Estimates for ideal, clean interfaces

Calculations on Fm-3m TiN(100) on P4/nmm CuMnAs(001) with ML-r2SCAN+rVV10 yield a work of separation of 1.95 J/m².

Calculations on tetragonal Mo₂B(211)/MoSi2-type OsAl₂(101) with ML-r2SCAN+rVV10 (remark: this method failed a lab check: work of separation) yield a work of separation of 4.02 J/m².

Calculations on bcc V(110)/orthorhombic IrGe(001) with ML-r2SCAN+rVV10 yield a work of separation of 4.45 J/m².

With ML-r2SCAN+rVV10, we obtain for Pu2C3-type Y₂C₃(110)/cubic MgAg(110) a work of separation of 1.62 J/m².

With ML-r2SCAN+rVV10, we obtain for P4/nmm PrOCl(001) on P63/mmc InGaO3(11-20) a work of separation of 0.68 J/m².

With ML-r2SCAN+rVV10, we obtain for cubic Pd₁₃Te₃(111)/hexagonal Co(0001) a work of separation of 2.89 J/m².

Calculations on hexagonal Pt₂B(0001)/tetragonal Ba₃SiO₅(110) with ML-r2SCAN+rVV10 (remark: this method failed a lab check: work of separation) yield a work of separation of 1.4 J/m².

With ML-r2SCAN+rVV10, we obtain for P4/mbm YB4(001) on I4/mmm Sr4As2O(001) (remark: this method failed a lab check: work of separation) a work of separation of 3.02 J/m².

With ML-r2SCAN+rVV10, we obtain for I4/mmm WSi2(101) on R32 Ni3S2(10-11) a work of separation of 1.91 J/m².

With ML-r2SCAN+rVV10, we obtain for cubic Nb₃Al₂C(110)/SiO₂(100) (P4₁2₁2) (remark: this method failed a lab check: work of separation) a work of separation of 2.75 J/m².

Calculations on cubic NbC(100)/cubic CsPbF₃(110) with ML-r2SCAN+rVV10 (remark: this method failed a lab check: work of separation) yield a work of separation of 0.75 J/m².

With ML-r2SCAN+rVV10, we obtain for tetragonal Ir₃Si(101)/β-WP₂(010) a work of separation of 3.17 J/m².

With ML-r2SCAN+rVV10, we obtain for TiAl(101) on an InTaO₄(010) substrate (remark: this method failed a lab check: a work of adhesion's change between two substrates) a work of separation of 2.66 J/m².

Calculations on fcc Rh(100)/orthorhombic Bi₂SiO₅(100) with ML-r2SCAN+rVV10 (remark: this method failed a lab check: work of separation) yield a work of separation of 2.09 J/m².

Calculations on cubic MgPd(110)/rock-salt InTe(111) with ML-r2SCAN+rVV10 yield a work of separation of 1.42 J/m².

Calculations on P63/mcm Nb5N6(0001) on Pbcn W2C(010) with ML-r2SCAN+rVV10 yield a work of separation of 2.74 J/m².